Estimates from a network trained on simulations for real and hypothetical materials (not simulated directly)

WCoCu2O6 in #24, (111) face / ML-r2SCAN+U / specific surface energy 0.83 J m-2